Zn0.75Cd0.25S0.75Te0.25/In0.5Al0.5P on GaAs(001) by ML-HSE06+SOC (remark: this method failed a lab check) => valence band offset E_v(Zn0.75Cd0.25S0.75Te0.25) − E_v(In0.5Al0.5P) 0.1 eV
O3Te (space group I-43m, #217) by ML-r²SCAN => E_f -0.7 eV atom⁻¹
amorphous Lu70Zr24Ge6 oxide by ML-r2SCAN+rVV10 (remark: a learned potential made the glass) => density (d) 8.1 g cm⁻³
C2Ca3F5LaN4 (space group Cc, #9), F interstitial migration, ion charge: -1, path: the easiest by ML-r2SCAN on a learned potential's paths => diffusion energy barrier 0.4 eV
ordered Rb0.5K0.5AsO3 (space group C2/c, #15) by ML-r²SCAN => shear modulus 14 GPa
C14H13NO (space group Pc), K on H's site, in the growth that favours it most by ML-r2SCAN with HSE06 band edges (remark: further charges may be stable) => formation energy for E_F in the middle of the band gap 2.1 eV
Sc3Hf2B4N3 (space group P63mc) by ML-r²SCAN => bulk modulus K 233 GPa
Nb2GaB6 (space group P6/mmm), (11-21) surface by ML-r²SCAN => WF 4.5 eV